Surrogate-model predictions

According to estimated r²SCAN+rVV10, cubic FeNi$_{3}$(100)/tetragonal diplatinum silicide (101) has an ideal work of separation of 3.4 J/m².

At the estimated r²SCAN+rVV10 level, face-centered cubic nickel(111)/cubic Pd$_{13}$Te$_{3}$(100) shows an ideal work of separation of 3.2 J/m².

At the estimated r²SCAN+rVV10 level, a film of niobium(110) on N-ended tantalum nitride (10$\bar{1}$2) (tungsten carbide type) (remark: this method has passed no lab check, and failed one on pairs that react) shows an ideal work of separation of 3.8 J/m².

According to estimated r²SCAN+rVV10, orthorhombic hafnium monosilicide (110)/orthorhombic perovskite SrNbO$_{3}$(101) has an ideal work of separation of 1.9 J/m².

According to estimated r²SCAN+rVV10, Pm-3m YbHg(100) on I4/mmm SrO2(001) (remark: this method failed a lab check: work of separation) has an ideal work of separation of 7.4 J/m².

According to estimated r²SCAN+rVV10, cubic YMg(110)/tetragonal diplatinum silicide (100) has an ideal work of separation of 3.3 J/m².

According to estimated r²SCAN+rVV10, P-6m2 WC(10-11) on Cmcm LaRh(001) has an ideal work of separation of 3.1 J/m².

At the estimated r²SCAN+rVV10 level, tetragonal platinum(II) sulfide (100)/trigonal praseodymium(III) oxide (0001) shows an ideal work of separation of 1.4 J/m².

According to estimated r²SCAN+rVV10, Pm-3m Ti3InN(100) on F-43m SiC(100) (remark: this method failed a lab check: work of separation) has an ideal work of separation of 5.2 J/m².

At the estimated r²SCAN+rVV10 level, Fm-3m Pt(111) on Cmcm Fe3Al2Si4(010) shows an ideal work of separation of 4.4 J/m².

According to estimated r²SCAN+rVV10, orthorhombic dinickel silicide (001)/hexagonal strontium(10$\bar{1}$0) has an ideal work of separation of 2.3 J/m².

According to estimated r²SCAN+rVV10, Pm-3m Ni3Si(100) on Immm Rb2PtS2(001) (remark: this method failed a lab check: work of separation) has an ideal work of separation of 0.6 J/m².